Output of a DFT surrogate for materials that may not exist (not simulated directly).

When the (010) surface of C6H10Sb2N20 (space group P2_1/c) (from the bulk band edges) is calculated with ML-r2SCAN+rVV10, the ionization energy is 6.07 eV.

When Pm-3n Nb3Ge(110) on Cmcm Ta3N5(001) is calculated with ML-r2SCAN+rVV10 (remark: this method failed a lab check), the interface separation energy is 4.07 J m-2.

When YAgGe2Se4 (space group Fmm2) is calculated with ML-DFT-r2SCAN (remark: without LO-TO splitting), the top zone-centre optical mode is 212 1/cm.

When Cs migration by the vacancy mechanism in CsHgF3 (space group Pm-3m) (charge: 1, path: the easiest) is calculated with ML-HSE06 on a learned potential's paths, the diffusion barrier is 1.20 eV.

When a dilute solid solution of tin in zirconium (space group P6/mmm) is calculated with ML-DFT-r2SCAN, the enthalpy of dissolution of the solute from its elemental form is -1.23 eV.

When LaC2 on top of InAs(110) is calculated with ML-r2SCAN with HSE06 band edges (remark: this method failed a lab check), the E_c − E_F at the interface is -0.61 eV.

When Ho3AsS2 (space group Immm) is calculated with ML-r2SCAN+rVV10, the bulk modulus B is 100 GPa.

We ran ML-DFT-r2SCAN on Zr4InSnC2 (space group P-6m2) and found that its ħω_p is 3.92 eV.

When the (001) surface of Pd7PtMg2Al2 (space group Pm) is calculated with ML-RPBE, the *CO adsorption energy ΔE from RPBE is -1.15 eV.

We ran ML-DFT-HSE06 on Pd2Te2Se (space group P21/m) and found that its estimated electronic band gap is 0.00 eV.

We ran ML-DFT-r2SCAN on the (100) surface of CoSi8 (space group I4/mmm) and found that its work function Φ is 4.69 eV.

When Sn4Zr3TiO12 (space group Pm) is calculated with ML-r2SCANh (remark: without LO-TO splitting), the top zone-centre optical mode is 772 1/cm.

We ran ML-DFT-HSE06 on Ca6Sc2Al4O15 (space group C2) and found that its electronic part of the relative permittivity (ε_el) is 3.17.

We ran ML-r2SCAN+rVV10 on the (20-1) surface of PdAsS (space group Pm) and found that its work function Φ is 5.22 eV.

We ran ML-DFT-HSE06 on the point defect Ti_Ca in Ca3ZnO4 (space group P-1) (remark: further charges may be stable) and found that its (+/0) defect level above the top of the valence band is 4.06 eV.

We ran ML-DD-r2SCANH with spin-orbit coupling on NdB6SbO13 (space group P4212) (remark: 4f levels left out) and found that its estimated electronic band gap is 7.74 eV.

When SrFe5OsO11 (space group P63mc) is calculated with ML-DFT-HSE06, the estimated electronic band gap is 2.00 eV.

We ran ML-DFT-r2SCAN on a-Si0.97La0.03O0.756N0.819 (remark: a learned potential made the glass) and found that its static relative permittivity is 6.97.

We ran ML-r2SCAN+rVV10 on the (001) surface of OsTe3 (space group Pnnm) and found that its work function Φ is 4.80 eV.

We ran ML-r2SCAN+U on the (10-2) surface of K8Al2O7 (space group P2_1/c) (from the bulk band edges) and found that its ionization energy is 2.73 eV.

We ran ML-DFT-r2SCAN on CrFe4WO12 (space group P4_2/mnm) and found that its optical dielectric constant calculated with r2SCAN is 8.9.

We ran ML-r2SCAN+D4 on the (0001) surface of Ce3Bi10Te5Se (space group P-3m1) and found that its work function Φ is 4.88 eV.

When the (001) surface of Ca3MgPt (space group Cmcm) is calculated with ML-DFT-r2SCAN, the work function Φ is 2.89 eV.

When the point defect Vac_F in barium hexafluorostannate (space group R-3) is calculated with ML-r2SCAN with HSE06 band edges (remark: further charges may be stable), the (+/0) defect level above the top of the valence band is 5.39 eV.

We ran ML-DFT-HSE06 on Ca7Mn5O12 (space group Cccm) and found that its estimated electronic band gap is 3.65 eV.

When the (001) surface of Sr9In3TeO5 (space group Pm) is calculated with ML-RPBE, the RPBE ΔE_ads(*Cl) is -2.47 eV.

We ran ML-DFT-r2SCAN on Sc4BeAlCu6Pd6 (space group Fm-3m) (remark: without LO-TO splitting) and found that its top zone-centre optical mode is 358 1/cm.

We ran ML-DFT-HSE06 on SrSe2 (space group P2_1/c) and found that its electronic part of the relative permittivity (ε_el) is 6.52.

We ran ML-r2SCAN on a learned potential's paths on Sr diffusion via vacancies in Sr2C3 (space group Fdd2) (path: the easiest) and found that its diffusion barrier is 0.89 eV.

We ran ML-DFT-r2SCAN on the (13-1) surface of Sc11GaY12N24 (space group Pm) and found that its surface energy γ is 1.23 J m-2.

When Sr2Zn2TeS3 (space group C2) is calculated with ML-r2SCAN+rVV10, the isotopically pure average lattice thermal conductivity at 300 K (r2SCAN, BTE) is 1.01 W/(m K).

We ran ML-DFT-r2SCAN on Ni3Pt5 (space group P4/mmm) and found that its bulk modulus B is 238 GPa.